Crystal; Space group; Case; Method; Work function [eV]
Ge2Zn; Ibam, #72; (011) facet; ML-DFT (r2SCAN); 4.62
CuTe; Pmmn; (001) surface; ML-r²SCAN+D4; 4.75
CuSbSe2; Pm; (10-1) surface; ML-r²SCAN+rVV10; 4.80
TaNb2Al; P42/mmc, #131; (101) facet; ML-DFT (r2SCAN); 4.00
Ca3Au2Sb2; Cmmm, #65; (010) facet; ML-DFT (PBEsol); 3.98
Ca5Ba2Rh; C2/m; (201) surface; ML-DFT (PBEsol); 2.57
CsTh2I5; P1; (-121) surface; ML-r²SCAN+rVV10; 3.07
Ca2CuAu3; Fmmm; (001) surface; ML-DFT (r2SCAN); 3.34
In4PbBi4; I4/m; (001) surface; ML-r²SCAN+rVV10; 4.09
La4ThN4; R-3m, #166; (02-21) facet; ML-DFT (PBEsol); 2.44
Cs2Ag; P21/m, #11; (103) facet; ML-DFT (r2SCAN); 1.91
Cu5As2; Ibam, #72; (110) facet; ML-DFT (r2SCAN); 4.84